Output of a DFT surrogate for known or invented materials (not calculations):

crystal	method	remark	conduction band step from the first layer to the second layer [eV]
β-Ga1.25Al0.75O3/β-In0.5Al0.5GaO3, strained to β-Al1.5In0.25Ga0.25O3 (010)	an ML model of a dielectric-dependent hybrid + spin-orbit coupling	this method failed a lab check	-0.98
SrSnO3/LaSc0.75Al0.25O3, strained to KTaO3 (001)	an ML model of a dielectric-dependent hybrid + spin-orbit coupling	this method failed a lab check	2.51
Y0.5La0.5ScO3/BaTiO3, strained to SrTiO3 (001)	an ML model of a dielectric-dependent hybrid + spin-orbit coupling	this method failed a lab check	-2.97
β-Ga1.75Al0.25O3/β-Ga2O3, strained to β-Al0.5In0.25Ga1.25O3 (010)	an ML model of a dielectric-dependent hybrid + spin-orbit coupling	this method failed a lab check	-0.23